| formula | method | remark | estimated optical gap E_opt from Tauc extrapolation [eV] |
|---|---|---|---|
| amorphous SiO2-CaO-Al2O3-B2O3 (molar ratio 54.8:26.2:11.9:7.1) | ML-r²SCAN with HSE06's shift | a learned potential made the glass; this method failed a lab check | 6.7 |
| amorphous SiO2-P2O5 (molar ratio 85.7:14.3) | ML-r²SCAN with HSE06's shift | a learned potential made the glass; this method failed a lab check | 7.8 |
| amorphous Hf75Ti16Ta7Si2 oxide | ML-r²SCAN with HSE06's shift | a learned potential made the glass; this method failed a lab check | 4.4 |
| amorphous SrO-Nb2O5 (molar ratio 82.4:17.6) | ML-r²SCAN with HSE06's shift | a learned potential made the glass; this method failed a lab check | 4.6 |
| amorphous Si0.48B0.36Mg0.16O0.65N0.67 | ML-r²SCAN with HSE06's shift | a learned potential made the glass; this method failed a lab check | 5.1 |
| amorphous Si78Cu22 oxynitride with 72% N | ML-r²SCAN with HSE06's shift | a learned potential made the glass; this method failed a lab check | 4.0 |
| amorphous Sb38S30Ge28Si4 | ML-r²SCAN with HSE06's shift | a learned potential made the glass; this method failed a lab check | 0.4 |
| amorphous Se78S11Ag6Sn5 | ML-r²SCAN with HSE06's shift | a learned potential made the glass; this method failed a lab check | 1.1 |
| amorphous Ta oxynitride with 55% N | ML-r²SCAN with HSE06's shift | a learned potential made the glass; this method failed a lab check | 3.1 |
| amorphous ZrO2-La2O3-HfO2-Nb2O5 (molar ratio 50.3:17.6:23.9:8.2) | ML-r²SCAN with HSE06's shift | a learned potential made the glass; this method failed a lab check | 4.7 |
| amorphous Te62In38 | ML-r²SCAN with HSE06's shift | a learned potential made the glass; this method failed a lab check | 0.9 |
| amorphous Se84Si16 | ML-r²SCAN with HSE06's shift | a learned potential made the glass; this method failed a lab check | 1.7 |
| amorphous La2O3-doped Al2O3 (4 mol% La2O3) | ML-r²SCAN with HSE06's shift | a learned potential made the glass; this method failed a lab check | 6.1 |
| amorphous Si77P10B8Al5 oxide | ML-r²SCAN with HSE06's shift | a learned potential made the glass; this method failed a lab check | 7.8 |
| amorphous Se38W29Ge22Te11 | ML-r²SCAN with HSE06's shift | a learned potential made the glass; this method failed a lab check | 1.6 |
| amorphous Se70Ge15Te15 | ML-r²SCAN with HSE06's shift | a learned potential made the glass; this method failed a lab check | 1.3 |